Estimated by a model fitted to DFT

With ML-r2SCAN+rVV10, we obtain for Dy(10-10) (P63/mmc) with a Li(110) (Im-3m) overlayer a work of separation of 1.33 J/m². Calculations on SrSnO3(010) (Pnma) with a NbRh3(110) (Pm-3m) overlayer with ML-r2SCAN+rVV10 (remark: this method failed a lab check: work of separation) yield a work of separation of 2.94 J/m². With ML-r2SCAN+rVV10, we obtain for MgMoN2(0001) (P63/mmc) with an AlTi4N3(0001) (P63/mmc) overlayer (remark: this method failed a lab check: work of separation) a work of separation of 2.41 J/m². With ML-r2SCAN+rVV10, we obtain for Nb(110) (Im-3m) with a HfB2(10-11) (P6/mmm) overlayer a work of separation of 4.2 J/m².